Approximate values: calculated results with some random noise added.

The approximate DFT-r2SCAN functional places the energy of the lowest-lying structure found with net charge 0 and pair distance 5.91 Å, referenced to the closest pair for the Sn–Be complex (Sn_In–Be_In) in cubic InP (F-43m, No. 216) at 0.13 eV.
The approximate r2SCAN+rVV10 data give the work of interfacial separation per unit area for BaO-terminated BaTiO3 (001) (cubic perovskite structure) with a Nb (110) overlayer (remark: the interface didn't stay intact; this method failed a lab check: a work of adhesion's change between two substrates) as about 1.36 J m-2.
In approximate DFT-HSE06, the binding energy E_b (neutral pair from neutral constituents, energy cost of separating the pair) associated with the H–N complex (H_i–N_S) in 2H-WS2 (P6_3/mmc, No. 194) is about 3.69 eV.
In the approximate DFT-HSE06 description of the O–W complex (O_i–W_In) in InGaZnO4 (P2/m, No. 10, an ordered alloy), the metastable (2+/+) level's depth below the conduction band minimum is 2.1 eV.
Approximate r2SCAN+rVV10 with HSE06 band edges | the rhombohedral TlErS2 (0001)/rhombohedral Ba2PCl (0001) interface (remark: 4f levels left out) | VBM of the film relative to the substrate | about 0.33 eV
For Si on Ga's site next to interstitial H in InGaZnO4 (P2/m, an ordered alloy), the binding energy E_b (neutral pair from neutral constituents, energy cost of separating the pair) expected from approximate DFT-HSE06 is -0.31 eV.
The entry for Ge_Ga or Ge_In at the In0.5Ga0.5P/GaAs(001) interface (1.56×10¹⁴ per cm²) records the approximate DFT-HSE06 partitioning energy (bulk In0.5Ga0.5P minus bulk GaAs) as about 0.1 eV.
Within approximate HSE06+SOC, the VBM of the first layer relative to the second layer for InSb/InP0.25Sb0.75 on InSb(001) (remark: a layer has next to no gap) comes to 0.15 eV.
Result for the tetragonal GeO2 (110)/trigonal BaZnO2 (01-12) interface, approximate r2SCAN+rVV10 with HSE06 band edges level, VBM of the film relative to the substrate: -1.3 eV.
Method: approximate DFT-HSE06; property: (0/−) level relative to the valence band maximum; structure: As on Si's site next to Mg on Si's site in alpha-quartz SiO2 (P3221); value: about 1.98 eV.
The entry for the O–Ti complex (O_i–Ti_Hf) in monoclinic HfO2 records the approximate DFT-HSE06 binding energy E_b (neutral pair from neutral constituents, energy cost of separating the pair) as 0.4 eV.
For the ZnxCd1−xTe (x = 0.0625)–CdS1−xTex (x = 0.8125) heterointerface, coherently strained to (001)-oriented CdSe0.3125Te0.6875, we find the approximate HSE06+SOC VBM of the first layer relative to the second layer to be 0.14 eV.
The entry for the P–Li complex (P_N–Li_Ga) in wurtzite GaN (P6_3mc, No. 186) (remark: Li_Ga–P_N(+2) can rearrange into a lower defect; Li_Ga–P_N can rearrange into a lower defect) records the approximate DFT-HSE06 binding energy E_b (Li_Ga⁺ + P_N⁺ -> (Li_Ga-P_N)²⁺, energy cost of separating the pair) as 3.69 eV.
Applied to the HgxCd1−xS (x = 0.4375)–HgxMg1−xSe (x = 0.125) heterointerface, coherently strained to (001)-oriented InP, approximate HSE06+SOC gives the VBM of the first layer relative to the second layer as about 0.42 eV.
The approximate DFT-r2SCAN functional places the unrelaxed W_ad for the a-Al2O3/Ba3In interface (remark: a learned potential made the glass) at 2.1 J m-2.
In approximate DFT-r2SCAN, the impurity-induced band-offset change (Ge minus Si) associated with substitutional Sn on Ge or Si sites at the Ge/Si(001) interface (1.69×10¹⁴ per cm²) is 0.0 eV.
The CBM of the film relative to the substrate that approximate r2SCAN+rVV10 with HSE06 band edges assigns to the tetragonal InGaSb2 (100) [zincblende (110)]/orthorhombic GeSe (100) interface is -0.59 eV.
[approximate DFT-r2SCAN] The impurity energy in bulk Si0.5Ge0.5 relative to bulk silicon for the Si0.5Ge0.5/Si(111) heterojunction with F incorporated interstitially at the interface (1.95×10¹⁴ per cm²) (remark: the alloy is an ordered stand-in) is 0.04 eV.
